Estimates, from a fitted model

For each compound: ML-estimated a lattice parameter [nm]; ML-estimated volume per atom [Å³]; ML-estimated coefficient of thermal expansion [10⁻⁶/K]; ML-estimated melting temperature [K]
cubic Cu<sub>0.3</sub>Au<sub>0.7</sub> intermetallic (space group #225) 0.411 15.6 14.9 1236
SiB2 (space group P6/mmm) 0.371 10.1 6.7 1666